Estimated by a model fitted to DFT

When a film of Ti$_3$AlN(111) on Ag$_2$F(10$\bar{1}$0) is calculated with estimated r²SCAN+rVV10, the work of separation is 3.54 J/m². We ran estimated r²SCAN+rVV10 on a film of ZnTe(100) on Sc$_2$S$_3$(001) and found that its work of separation is 0.53 J/m². We ran estimated r²SCAN+rVV10 on a film of Be(0001) on Nb$_2$O$_5$(100) (remark: this method failed a lab check: a work of adhesion's change between two substrates) and found that its work of separation is 1.23 J/m². When a film of YPt$_3$(110) on Co$_2$MnSn(100) is calculated with estimated r²SCAN+rVV10, the work of separation is 4.47 J/m². We ran estimated r²SCAN+rVV10 on a film of tetragonal HfO$_2$(100) on MgWO$_4$(110) and found that its work of separation is 3.05 J/m². When P63mc CuI(10-10) on R3m InSe(0001) is calculated with estimated r²SCAN+rVV10, the work of separation is 0.17 J/m². We ran estimated r²SCAN+rVV10 on a film of Ni$_3$Sn$_4$(001) on K$_3$As(10$\bar{1}$0) (remark: this method failed a lab check: work of separation) and found that its work of separation is 0.64 J/m². We ran estimated r²SCAN+rVV10 on a film of LuRh$_2$(111) on In(101) and found that its work of separation is 2.72 J/m². When a film of TaN(10$\bar{1}$1) (P$\bar{6}$2m) on Ta$_3$B$_2$(110) is calculated with estimated r²SCAN+rVV10, the work of separation is 4.57 J/m². We ran estimated r²SCAN+rVV10 on a film of HgF$_2$(110) on GaF$_3$(10$\bar{1}$4) and found that its work of separation is 0.91 J/m². When a film of PdHg(101) on CaUO$_4$(01$\bar{1}$2) is calculated with estimated r²SCAN+rVV10 (remark: this method failed a lab check: work of separation), the work of separation is 0.61 J/m². We ran estimated r²SCAN+rVV10 on a film of PtSe$_2$(0001) on KPrS$_2$(0001) (remark: this method failed a lab check: work of separation) and found that its work of separation is 0.3 J/m². We ran estimated r²SCAN+rVV10 on a film of Ag(110) on Pd$_{20}$Te$_7$(01$\bar{1}$2) and found that its work of separation is 2.07 J/m². When Pm-3m Sc3InN(100) on Immm V3B4(001) is calculated with estimated r²SCAN+rVV10, the work of separation is 2.78 J/m². When a film of BiOI(001) on tetragonal HfO$_2$(001) is calculated with estimated r²SCAN+rVV10, the work of separation is 0.2 J/m². We ran estimated r²SCAN+rVV10 on Pm-3n Mo3Ge(100) on I4/mmm WSi2(001) and found that its work of separation is 4 J/m². When a film of Pt$_6$Si$_5$(001) on AuZn(110) is calculated with estimated r²SCAN+rVV10, the work of separation is 2.63 J/m². We ran estimated r²SCAN+rVV10 on a film of Be(0001) on C-ended Ti$_3$AlC(001) (remark: this method has passed no lab check, and failed one on pairs that react) and found that its work of separation is 2.99 J/m². We ran estimated r²SCAN+rVV10 on a film of Mn$_2$Au(110) on Si$_2$CN$_4$(100) (remark: this method failed a lab check: work of separation) and found that its work of separation is 1.47 J/m². We ran estimated r²SCAN+rVV10 on a film of Ni(111) on SrO-ended SrTiO$_3$(001) (remark: this method failed a lab check: a work of adhesion's change between two substrates) and found that its work of separation is 1.09 J/m². When a film of Ni$_3$N(11$\bar{2}$1) on Bi$_2$O$_2$S(021) is calculated with estimated r²SCAN+rVV10 (remark: this method failed a lab check: work of separation), the work of separation is 1.23 J/m². We ran estimated r²SCAN+rVV10 on a film of Nb$_3$Te$_4$(10$\bar{1}$0) on CuBr(100) (remark: this method failed a lab check: work of separation) and found that its work of separation is 0.89 J/m². We ran estimated r²SCAN+rVV10 on a film of Ru$_2$Si(010) on Nb$_3$Te(110) and found that its work of separation is 5.01 J/m². When a film of Fe$_3$Si(110) on Ba$_3$MgNb$_2$O$_9$(10$\bar{1}$2) is calculated with estimated r²SCAN+rVV10 (remark: this method failed a lab check: work of separation), the work of separation is 1.45 J/m². When I4/mmm In(110) on Pnma TiSi(210) is calculated with estimated r²SCAN+rVV10, the work of separation is 1.44 J/m². When a film of Pd(110) on NaTmS$_2$(10$\bar{1}$4) is calculated with estimated r²SCAN+rVV10 (remark: this method failed a lab check: work of separation), the work of separation is 1.91 J/m². We ran estimated r²SCAN+rVV10 on a film of YPt$_3$(110) on NiS(11$\bar{2}$0) and found that its work of separation is 2.33 J/m². We ran estimated r²SCAN+rVV10 on Cmcm ZrGe2(010) on Im-3m Mo(111) and found that its work of separation is 3.87 J/m². We ran estimated r²SCAN+rVV10 on Cmcm VB(010) on P4/mmm TiAl(001) and found that its work of separation is 5.54 J/m². When a film of Y$_2$BiO$_2$(001) on CuAl(001) is calculated with estimated r²SCAN+rVV10, the work of separation is 2.65 J/m². We ran estimated r²SCAN+rVV10 on Pm-3m YMg(110) on Pnma SrTa2O6(100) (remark: this method failed a lab check: work of separation) and found that its work of separation is 1.98 J/m². We ran estimated r²SCAN+rVV10 on Im-3m Cr(110) on Pnma SnS(100) (remark: this method failed a lab check: work of separation) and found that its work of separation is 2.12 J/m².